Compound & Method & Electron barrier [eV] \\
\hline
Cu(111)/Y$_{2}$SiO$_{5}$($\bar{1}$11) stack & ML-r2SCAN+rVV10 with HSE06 band edges & 3.05 \\
Ta(110) on CaWO4(001) (scheelite structure) & ML-r2SCAN+rVV10 with HSE06 band edges & 1.18 \\